Within an ML model of the study of a defect (r2SCAN, against HSE06's band edges), a substitutional magnesium impurity at the gallium site (Mg_Ga) in CuZn₂GaTe₄ (No. 121) (remark: further charges may be stable) is found to have a defect's formation energy in mid-gap, under the growth that favours it of -0.02 eV.
Within ML-r2SCAN+rVV10 with HSE06 band edges, antisite tungsten on the hafnium sublattice (W_Hf) in WHfS₄ (No. 38) (at the chemical potential limit most favorable to the defect) (remark: further charges may be stable) is found to have a formation energy with Fermi level in mid gap of 0.95 eV.
Within ML-r2SCAN+rVV10 with HSE06 band edges, Al on Mg's site in Mg3Sb2 (P-3m1) (in the growth that favours it most) (remark: further charges may be stable) is found to have a formation energy with Fermi level in mid gap of 0.32 eV.
Within an ML model of the study of a defect (r2SCAN, against HSE06's band edges), the boron interstitial (Bᵢ) in CaF₂ (No. 62) (remark: further charges may be stable) is found to have a defect's formation energy in mid-gap, under the growth that favours it of 3.63 eV.